Estimates for ideal, clean interfaces

Crystal	Method	Remark	Result
Ce(001) on AlF3(10−10) (rhombohedral trifluoride structure)	surrogate r²SCAN+rVV10	this method failed a lab check: a work of adhesion's change between two substrates	separation work 1.47 J/m2
NaI(100) (Fm-3m) covered by BN(110) (F-43m)	surrogate r²SCAN+rVV10	-	ideal work of separation (W_sep) 0.27 J/m2
NiTe2(0001) (P-3m1) covered by CuS(0001) (P63/mmc)	surrogate r²SCAN+rVV10	-	ideal work of separation (W_sep) 0.98 J/m2
Ca3SnO(110) (Pm-3m) covered by SrY2O4(001) (Pnma)	surrogate r²SCAN+rVV10	-	ideal work of separation (W_sep) 0.97 J/m2